B4 Co3 Cr3(001) slab in Amm2, #38 | ML-r²SCAN | *H₂O adsorption energy ΔE from r2SCAN: -0.79 eV
Au1 Sb1 Te1(0001) slab in P3m1, #156 | ML-r²SCAN | workfunction: 4.58 eV
Na8 Sb4 Si1(111) slab in Fd-3m, #227 | ML-RPBE | E_ads(H) from RPBE: 0.30 eV
Ag2 Mo1 Se3(101) slab in Pnma, #62 | ML-r²SCAN | workfunction: 5.04 eV
Ge1 O32 Ti1 W7 Y7(2-10) slab in P1, #1, from the bulk band edges | ML-r²SCAN | E_vac − E_VBM: 4.95 eV
Ag8 Al7 O16 Sc1 in P-3m1, #164 | ML-HSE | predicted energy gap: 2.77 eV
melt-quenched amorphous Ge₀.₅₃Te₀.₂₃S₀.₂₄ | ML-r²SCAN (remark: a learned potential made the glass) | static dielectric constant ε_0: 25.3
ZrP2S6 in P42/m, Se on S's site, in the growth that favours it most | ML-r²SCAN with HSE06 band edges (remark: further charges may be stable) | defect formation energy at mid-gap: 0.04 eV
P-4m2 AlInP2(112) [zincblende (110)] on Fdd2 Au2O3(010) | ML-r²SCAN+rVV10 (remark: this method failed a lab check) | work of separation: 3.66 J/m2
As5 Si7 in P2/m, #10 | ML-r²SCAN | r2SCAN-BTE orientationally averaged lattice thermal conductivity at room temperature in the isotopically pure limit: 23.8 W m-1 K-1
Sb1 Y2 in I4/mmm, #139 | ML-GGA-PBEsol | E_form: -0.89 eV per atom
I41/amd WB(001) on C2221 Y3TaO7(010), fit 2 | ML-r²SCAN+rVV10 (remark: this method failed a lab check) | work of separation: 1.09 J/m2
Al1 N1 in P6₃mc, #186, aluminum-site antimony (Sb(Al)) | ML-HSE (remark: further charges may be stable) | trap level E_t − E_v (0/+1): 3.26 eV
H6 P1 Se2 Si1 in Cmme, #67 | ML-r²SCAN+rVV10 | average electron effective mass: 0.63 m₀
KLiZrS3 in P21/m, (001) surface | ML-r²SCAN | surface energy σ: 0.34 J/m2
InₓAl₁₋ₓAs (x = 0.5625)/In₀.₁₂₅Al₀.₈₇₅As₀.₆₂₅Sb₀.₃₇₅ interface, (110) orientation, at the in-plane lattice constant of InP | ML-HSE06 + SOC (remark: this method failed a lab check) | valence band offset of In₀.₅₆₂₅Al₀.₄₃₇₅As with respect to In₀.₁₂₅Al₀.₈₇₅As₀.₆₂₅Sb₀.₃₇₅: -0.21 eV
O5 Si1 Y2 in P-1, #2 | ML-r²SCAN | optical dielectric constant calculated with r2SCAN: 3.46
amorphous B₀.₈Mg₀.₂Se₁.₄/1L-MoTe₂ interface | ML-r²SCAN with hybrid band edges (remark: a learned potential made the glass; this method failed a lab check) | ΔE_c (B₀.₈Mg₀.₂Se₁.₄ minus MoTe₂): 1.32 eV
Hf2RuSb3 in P-4m2 | ML-r²SCAN+rVV10 | B_0: 119 GPa
Rh(111) on top of BaO(110) | ML-r²SCAN+rVV10 with HSE06 band edges | n-type Schottky barrier: 1.15 eV
AlInBi2F12 in R-3 | ML-r²SCAN | G-modulus: 21.1 GPa
I-42d CuBS2(103) on P63/mmc InSe(0001) | ML-r²SCAN+rVV10 with HSE06 band edges | valence band offset of CuBS₂ with respect to InSe: 0.01 eV
Rh1 Sc2 Zn1 in Pmma, #51 | ML-r²SCAN | predicted energy gap: 0.00 eV
cubic FeS₂(100) on top of monoclinic Cu₂GeS₃(010), fit 2 | ML-r²SCAN+rVV10 (remark: this method failed a lab check) | work of separation: 1.14 J/m2